Output of a DFT surrogate for real and hypothetical materials (not first-principles results)

Calculations on NaTi3TlCl12 (C2) with ML-r2SCAN+U+rVV10 yield a predicted derivative of the band gap with respect to ln V of 0.7 eV.
With ML-DFT (r2SCAN), we obtain for TiSiAsS (#160) a predicted derivative of the band gap with respect to ln V of 1.9 eV.
Calculations on Bi$_3$InS$_6$ (#36) with ML-r2SCAN+rVV10 yield a predicted derivative of the band gap with respect to ln V of 0.5 eV.
Calculations on Zn$_3$Se$_2$S (#9) with ML-DFT (r2SCAN) yield a predicted derivative of the band gap with respect to ln V of -4.7 eV.
Calculations on Na$_2$PdF$_6$ (#186) with ML-DFT (r2SCAN) yield a predicted derivative of the band gap with respect to ln V of -0.1 eV.
With ML-r2SCAN+rVV10, we obtain for PaOI$_3$ (#12) a predicted derivative of the band gap with respect to ln V of 0.2 eV.
With ML-r2SCAN+rVV10, we obtain for ScAl$_3$ZnGeSe$_9$ (#2) a predicted derivative of the band gap with respect to ln V of 0.9 eV.
Calculations on LiNdO$_2$ (#122) with ML-DFT (r2SCAN) (remark: 4f levels left out) yield a predicted derivative of the band gap with respect to ln V of 0.8 eV.
With ML-r2SCAN+rVV10, we obtain for MgIn2Se2S2 (P1) a predicted derivative of the band gap with respect to ln V of -1.3 eV.
With ML-DFT (r2SCAN), we obtain for Ra$_6$SrCa$_2$In$_6$O$_{18}$ (#2) a predicted derivative of the band gap with respect to ln V of -2.8 eV.
Calculations on CaB$_2$S$_4$ (#167) with ML-r2SCAN+rVV10 yield a predicted derivative of the band gap with respect to ln V of 1.5 eV.
Calculations on Cd$_2$CoV$_2$O$_8$ (#64) with ML-r2SCAN+U yield a predicted derivative of the band gap with respect to ln V of 2.1 eV.